{"compound": "Bi₂CuGe₄O₁₅Sm₂", "space_group": "P2₁, #4", "method": "ML-r²SCAN", "remark": "without LO-TO splitting", "highest Γ-point phonon frequency [cm-1]": 858}
{"compound": "MnSeO3", "space_group": "R-3c", "method": "ML-PBEsol+U", "remark": "without LO-TO splitting", "highest Γ-point phonon frequency [cm-1]": 773}